Calculated results with some random noise added

formula & symmetry & system & theory & remark & result \\
\hline
α-Al2O3 & R-3c & Ca replacing an Al atom beside Ca replacing an Al atom & approximate HSE06 & the host may rearrange around Ca_Al–Ca_Al(+1) & binding energy (positive if they attract) (Ca_Al(0) + Ca_Al(+1) → Ca_Al–Ca_Al(+1)) 1.15 eV \\
α-SnO & - & 1NN complex of a single H interstitial with Ga at a site normally held by Sn & approximate HSE06 & - & binding energy (Fermi level at the valence band's top) 1.67 eV \\
zinc-blende BAs & - & interstitial H & approximate HSE06 & - & energy of the 0/-1 transition above the valence band top 0.93 eV \\
bulk 2H-WS2 & - & Br in interstitial configuration carrying total charge -1 & approximate HSE06 & r2SCAN's barrier changed by -0.40 eV from the smaller supercell to the larger, so it may not be converged in the cell's size & migration barrier (within the (0 0 1) plane) 1.64 eV \\
HfZrO4 & Pc & hydrogen interstitial beside substitutional magnesium on the hafnium sublattice, an ordered alloy & approximate HSE06 & the host may rearrange around Mg_Hf–H_i(+1) & thermodynamic +1/-1 level above the valence band 1.12 eV \\
MgO & Fm-3m & Ga on Mg's site next to Sc on Mg's site & approximate HSE06 & - & reaction energy gain for Ga_Mg(-1) + Sc_Mg(0) → Ga_Mg–Sc_Mg(-1) 0.2 eV \\
wurtzite ZnO & P63mc & Cu at a site normally held by Zn directly beside the Cl-on-O substitution & approximate HSE06 & - & Fermi-level-dependent binding energy at mid-gap 0.33 eV \\
wurtzite AlN & - & vacancy on the N site beside Be replacing an Al atom & approximate HSE06 & - & binding energy of the pair in charge state +1 2.48 eV \\
beta-Si3N4 & - & carbon atom occupying a nitrogen site next to an oxygen atom at an interstitial site & approximate HSE06 & - & ε(+1/0) above the valence band maximum 1.8 eV \\
HfO2 & Pca21 & N migration by the vacancy mechanism, polar orthorhombic, on O's site, paired with a vacancy of O, charge -1 & approximate r2SCAN & The program warned of excitonic_instability at the lowest form or on the highest hop, so an electronic state may not be the lowest; At the highest saddle the closed shell isn't the lowest electronic state; If the spin changes on the way, to 2 unpaired electrons, the barrier in HSE06 could be as low as 3.03 eV & hopping barrier for long-range diffusion (along [0 0 1]) 3.38 eV \\
wurtzite GaN & - & Li_i in the +1 charge state & approximate r2SCAN & - & rate-limiting migration barrier (along [0 0 1]) 0.79 eV \\
monoclinic ZrO2 & - & substitutional Hf on the Zr sublattice next to Si in place of one Zr atom & approximate HSE06 & some electrons of Hf_Zr–Si_Zr(-2) may be the host's own & transition level for -1/-2 relative to the VBM 4.69 eV \\
germanium & - & C substituting for Ge as a nearest neighbour of Sb at a site normally held by Ge & approximate HSE06 & - & energy gain upon C_Ge(0) + Sb_Ge(+1) → C_Ge–Sb_Ge(+1) -0.35 eV \\
orthorhombic YF3 & - & +2 state of S(i) & approximate HSE06 & - & migration barrier (along [0 1 0]) 1.33 eV \\
4H-SiC & - & first-neighbour pair formed by one C atom in place of a host Si atom and F on the C sublattice & approximate HSE06 & - & transition level for +2/+1 relative to the VBM 1.47 eV \\
β-Ga2O3 & - & Al at a site normally held by Ga as a nearest neighbour of S occupying one O site & approximate HSE06 & - & binding energy, neutral complex from neutral partners -0.97 eV \\
rutile TiO2 & - & La(i) carrying total charge +3 & approximate HSE06 & The r2SCAN search in the smaller supercell gave a path whose top lies 0.3 eV above this path's highest saddle in that same cell; r2SCAN's barrier changed by -0.38 eV from the smaller supercell to the larger, so it may not be converged in the cell's size; In r2SCAN a form with the displaced host atom further from the guest, or the host further rearranged, lies up to 0.7 eV below the lowest compact form & migration enthalpy (in all three dimensions) 2.04 eV \\
hexagonal La2O3 & - & Sr substituting for La paired with substitutional Zr on the La sublattice & approximate HSE06 & a level of Zr_La(0) may be missing & binding energy, neutral complex from neutral partners 4.17 eV \\
silicon & - & 1NN complex of substitutional Ge on the Si site with the C_i defect & approximate HSE06 & - & binding energy associated with Ge_Si(0) + C_i(+1) → Ge_Si–C_i(+1) 0.16 eV \\
C & Fd-3m & S replacing a C atom paired with S substituting for C & approximate HSE06 & - & energy of the 0/-1 transition below the conduction band bottom 1.12 eV \\
SiGe, ordered as zinc blende (the real alloy is random) & - & complex of P at a Si site and a Si vacancy & approximate HSE06 & P_Si–v_Si(-2) can rearrange into a lower defect; P_Si–v_Si can rearrange into a lower defect; P_Si(+1) can rearrange into a lower defect & pair binding energy (P_Si(+1) + v_Si(-3) → P_Si–v_Si(-2)) 0.97 eV \\
α-quartz SiO2 & - & first-neighbour pair formed by the Sn-on-Si substitution and the F interstitial & approximate HSE06 & Sn_Si–F_i can rearrange into a lower defect; F_i can rearrange into a lower defect & charge-neutral pair binding energy 0.3 eV \\
CdTe & - & interstitial S atoms in charge state 0, zinc-blende & approximate r2SCAN & The final single points moved r2SCAN's barrier by +0.14 eV, so it depends on the k-points, or on which electronic state a run finds & diffusion barrier (in all three dimensions) 0.17 eV \\
zinc-blende InP & - & complex of one N atom in place of a host P atom and substitutional Zn on the In site at nearest-neighbour separation & approximate HSE06 & at or just beyond a band edge in HSE06 & ε(0/-1) above the valence band maximum 0.03 eV \\
molybdenite (MoS2) & P63/mmc & Cl on S's site next to Ta on Mo's site & approximate HSE06 & - & binding energy (positive if they attract) (Fermi level at the conduction band's bottom) 0.38 eV \\
rutile SnO2 & P42/mnm & complex of Al on the Sn sublattice and the Al-on-Sn substitution at nearest-neighbour separation & approximate HSE06 & - & 0/-1 charge-state transition energy above the VBM 0.84 eV \\
zircon-type HfSiO4 & - & B occupying one Si site and P substituting for Si side by side & approximate HSE06 & - & association energy for B_Si(0) + P_Si(+1) → B_Si–P_Si(+1) 0.04 eV \\
ZnTe & F-43m & Zn vacancy adjacent to N substituting for Te & approximate HSE06 & N_Te–v_Zn(+1) can rearrange into a lower defect; the host may rearrange around N_Te–v_Zn(+1); N_Te–v_Zn can rearrange into a lower defect & binding energy of the pair in charge state +1 0.81 eV \\
zinc-blende GaP & - & Zn occupying one Ga site next to a single Cd atom replacing Ga & approximate HSE06 & - & energy gain upon Cd_Ga(-1) + Zn_Ga(-1) + 2 h⁺ → Cd_Ga–Zn_Ga(0) -0.34 eV \\
GaAs & F-43m & Ta migration by the interstitial mechanism, zinc-blende, charge +2, unpaired electrons: 3 & approximate r2SCAN & If the spin changes on the way, to 1 unpaired electrons, the barrier in r2SCAN could be as low as 1.73 eV & long-range migration barrier (in all three dimensions) 1.97 eV \\
InGaZnO4 & P2/m & first-neighbour pair formed by H at an interstitial site and the Li_Zn substitutional defect, an ordered alloy & approximate HSE06 & - & Fermi-level-dependent binding energy at the conduction band's bottom 1.16 eV \\
α-quartz GeO2 & P3121 & germanium vacancy next to a vacant oxygen site & approximate HSE06 & the host may rearrange around v_Ge–v_O(0); v_Ge–v_O(0) may not be converged; v_Ge–v_O can rearrange into a lower defect; v_Ge can rearrange into a lower defect & neutral-state association energy 3.51 eV \\